Machine-learning estimates for known or invented materials (not calculations):

compound  symmetry  theory  predicted E_g [eV]
C16H12Cl2O2  P-1  ML-DFT-HSE06  3.47
NiNb2Te6  C2/m  ML-DFT-HSE06  0.00
CuAuSbTe3  P21/m  ML-DFT-HSE06  0.00
RbK2VBr8  P2/m  ML-DFT-HSE06  0.77
MgAl2Te3Se  P1  ML-HSEsol  2.87
TaNbCu6S8  C222_1  ML-DFT-HSE06  2.63
SiCo2  P6_3/mmc  ML-DFT-HSE06  0.00
TiMg2Ba2P4  P2_1/m  ML-DFT-HSE06  1.43
YK3Cl6  P2_1/c  ML-HSEsol  6.80
AgAc6S5  P4/mmm  ML-DFT-HSE06  0.00
C3H13CaO11Fe  P2_1  ML-DFT-HSE06  4.27
Sc9Al9Ga3As2Rh3  Imm2  ML-DFT-HSE06  0.00
strontium lutetium oxide  Cmcm  ML-DFT-HSE06  4.65
Al31AuO48  R3  ML-DFT-HSE06  2.53
C4H3N5  P21/c  ML-DFT-HSE06  4.12
Cs2GeBr6  Fm-3m  ML-DFT-HSE06  1.84